According to ML-r²SCAN+D3, amorphous Se₅₉Ge₃₆Si₅ (remark: a learned potential made the glass) has a formation energy per atom of -0.20 eV atom⁻¹. According to ML-r²SCAN+D3, amorphous Se₄₄Sb₃₆Ge₁₁Ga₉ (remark: a learned potential made the glass) has a formation energy per atom of -0.18 eV atom⁻¹. At the ML-DFT (r2SCAN) level, orthorhombic PtK₂Se₂ in Immm (at 300 K) shows an isotopically pure lattice thermal conductivity of 3.06 W/m-K. At the ML-r²SCAN+rVV10 level, rhombohedral CrCoO₄ in R3m shows an estimated energy band gap of 0.55 eV.